These calculated values have been blurred a little, so none is exact

approximate HSE06 run on wurtzite GaN, Al_Ga-Sn_Ga complex finished: binding energy when E_F lies at mid-gap = -0.26 eV
approximate HSE06 run on HfZrO4 (Pc), 1NN complex of one Ta atom in place of a host Hf atom with substitutional La on the Zr site, an ordered alloy finished: binding energy (positive if they attract) (La_Zr(-1) + Ta_Hf(+1) → La_Zr–Ta_Hf(0)) = 0.51 eV
approximate HSE06 run on quartz (SiO2) (P3221), 1NN complex of one S atom in place of a host O atom with Mg at a site normally held by Si finished: energy released by the reaction Mg_Si(-2) + S_O(0) → Mg_Si–S_O(-2) = 0.85 eV
approximate HSE06 run on zinc-blende GaAs (F-43m), Sn on Ga's site next to a vacancy of As (remark: Sn_Ga–v_As(-1) can rearrange into a lower defect; Sn_Ga–v_As can rearrange into a lower defect; v_As can rearrange into a lower defect) finished: binding energy with the Fermi level at the conduction band's bottom = 1.37 eV
approximate HSE06 run on β-Si3N4, Hf-on-Si substitution adjacent to Al occupying one Si site (remark: some electrons of Al_Si–Hf_Si(-3) may be the host's own; some electrons of Hf_Si(-2) may be the host's own) finished: stabilization energy of the pair in Al_Si(-1) + Hf_Si(-2) → Al_Si–Hf_Si(-3) = -0.59 eV
approximate HSE06 run on diamond (C), Sn substituting for C adjacent to substitutional O on the C site finished: fixed-charge binding energy for O_C(-2) + Sn_C(0) → O_C–Sn_C(-2) = 5.32 eV
approximate HSE06 run on silicon, complex of Ga replacing a Si atom and N in place of one Si atom finished: binding energy of the neutral pair = 1.21 eV
approximate HSE06 run on InGaZnO4 (P2/m), vacant O site directly beside Al at a site normally held by Zn, an ordered alloy finished: reaction energy gain for Al_Zn(+1) + v_O(0) → Al_Zn–v_O(+1) = -0.37 eV
approximate HSE06 run on quartz-type GeO2, Si-on-Ge substitution and substitutional P on the Ge site side by side finished: binding energy (positive if they attract) (P_Ge(+1) + Si_Ge(0) → P_Ge–Si_Ge(+1)) = 0.11 eV
approximate HSE06 run on 4H-SiC, C on Si's site next to F on C's site finished: fixed-charge binding energy (q = +2) = 1.72 eV
approximate HSE06 run on cubic BN, O on N's site next to a vacancy of B (remark: v_B(-3) may not be converged) finished: binding energy of the pair in charge state -2 = 4.29 eV
approximate HSE06 run on wurtzite ZnO, substitutional N on the O sublattice beside In substituting for Zn finished: binding energy (positive if they attract) (Fermi level at the conduction band's bottom) = 0.47 eV
approximate HSE06 run on bixbyite Sc2O3, Mg_Sc substitution beside an Al_Sc substitution finished: pair binding energy at total charge 0 = -0.33 eV
approximate HSE06 run on rhombohedral LaAlO3, substitutional Mg on the Al site paired with the Hf-on-Al substitution at nearest-neighbour distance finished: pair binding energy at total charge +2 = 0.18 eV
approximate HSE06 run on m-HfO2, F substituting for O in the first coordination shell of a single In atom replacing Hf finished: binding energy for F_O(+1) + In_Hf(0) → F_O–In_Hf(+1) = 0.35 eV
approximate HSE06 run on hexagonal La2O3, N on O's site next to Si on La's site (remark: N_O–Si_La(+6) may not be converged; the host may rearrange around N_O(+5); N_O(+5) may not be converged) finished: binding energy of the +6 complex = 1.08 eV
approximate HSE06 run on corundum (Al2O3), single C atom replacing Al and Zn substituting for Al on neighbouring sites finished: binding energy (positive if they attract) (C_Al(+1) + Zn_Al(-1) → C_Al–Zn_Al(0)) = 0.89 eV
approximate HSE06 run on monoclinic ZrO2 (P21/c), N on O's site next to Ta on Zr's site finished: association energy for N_O(-1) + Ta_Zr(+1) → N_O–Ta_Zr(0) = 0.75 eV
approximate HSE06 run on β-Ga2O3, O_i defect immediately neighbouring In occupying one Ga site finished: binding energy of the pair in charge state 0 = 0.15 eV
approximate HSE06 run on cubic Y2O3, Al_Y-Al_Y pair (remark: the host may rearrange around Al_Y–Al_Y(+2)) finished: pair binding energy for a Fermi level at the host's own trapped hole's level = -0.13 eV
approximate HSE06 run on wurtzite AlN, carbon atom occupying a nitrogen site paired with substitutional gallium on the aluminum sublattice finished: binding energy of the neutral pair = 0.57 eV
approximate HSE06 run on bixbyite In2O3, fluorine interstitial beside substitutional zinc on the indium sublattice (remark: Zn_In–F_i can rearrange into a lower defect; F_i can rearrange into a lower defect) finished: reaction energy gain for Zn_In(-1) + F_i(0) → Zn_In–F_i(-1) = 0.35 eV
approximate HSE06 run on ZrSiO4 (I41/amd), P_Si-V_Zr complex (remark: P_Si–v_Zr can rearrange into a lower defect; the host may rearrange around v_Zr(0)) finished: charge-neutral pair binding energy = 4.77 eV
approximate HSE06 run on zircon-type HfSiO4, F_O-La_Hf complex finished: binding energy at E_F = the valence band's top = 0.05 eV